compound, space group, case, functional, ionization potential [eV]
Tl2RuCl4F2, "C2/m, no. 12", (10-1)-oriented surface, ML-r²SCAN+rVV10, 6.25